Surrogate-model predictions

## monoclinic HfO2, C on the O site paired with a O vacancy in charge state -2
estimated r2SCAN results
long-range migration barrier: 3.2 eV

## C in Fd-3m, Sb hopping via vacancies, diamond-cubic, on C's site, paired with a vacancy of C, charge 0
estimated r2SCAN results
diffusion barrier: 9.96 eV

## 4H-SiC in P63mc, Sb-on-Si substitution next to the Ti-on-Si substitution
ML-estimated HSE06 results
binding energy (positive if they attract) (Sb_Si(+1) + Ti_Si(0) → Sb_Si–Ti_Si(+1)): 0 eV

## diamond-cubic Ge in Fd-3m, interstitial Be next to interstitial Li
ML-estimated HSE06 results
binding energy (positive if they attract) (between neutral defects): 0.51 eV

## zinc-blende BAs, P on B's site next to interstitial B
surrogate HSE06 results
complex binding energy for total charge -1: 1.58 eV

## bulk hexagonal BN, Be occupying one B site as a nearest neighbour of substitutional Sc on the B site
surrogate HSE06 results
binding energy evaluated at the valence band's top: 1.3 eV

## anatase TiO2, K_Ti-V_Ti pair
ML-HSE06 results
energy lowering upon pairing, K_Ti(-3) + v_Ti(-4) → K_Ti–v_Ti(-7): -0.46 eV

## α-Al2O3, Sn replacing an Al atom beside F substituting for O
estimated HSE06 results
remark: shallow levels aren't counted
ε(+2/0) referenced to the valence band edge: 4.84 eV

## silicon, interstitial Cr next to interstitial Ni
surrogate HSE06 results
remark: shallow levels aren't counted
+1/0 level relative to the VBM: 1.06 eV

## beta-Ga2O3 in C2/m, Cd on Ga's site next to interstitial N
surrogate HSE06 results
remark: shallow levels aren't counted
ε(+3/+2) measured down from the conduction band edge: 4.13 eV

## wurtzite GaN, 1NN complex of interstitial Li with a vacant Ga site
estimated HSE06 results
binding energy (attraction positive) for v_Ga(0) + Li_i(+1) → v_Ga–Li_i(+1): 1.09 eV

## monoclinic ZrO2 in P21/c, Sn_Zr substitution paired with a missing zirconium atom
estimated HSE06 results
binding energy (positive if they attract) (between neutral defects): 0.18 eV

## bixbyite In2O3, substitutional La on the In site directly beside one Ga atom in place of a host In atom
estimated HSE06 results
remark: shallow levels aren't counted
ε(+1/0) referenced to the valence band edge: 0.6 eV

## wurtzite AlN in P63mc, carbon atom occupying a nitrogen site paired with a tin atom occupying an aluminum site
surrogate HSE06 results
complex binding energy, C_N(0) + Sn_Al(+1) → C_N–Sn_Al(+1): 0.63 eV

## α-quartz SiO2 in P3221, As_O-Zr_Si complex
estimated HSE06 results
remark: shallow levels aren't counted
ε(+3/+2) above the valence band maximum: 0.96 eV

## Cu2O in Pn-3m, complex of a V_O vacancy and an extra, interstitial Ni atom
ML-estimated HSE06 results
binding energy (Fermi level at the valence band's top): 0.62 eV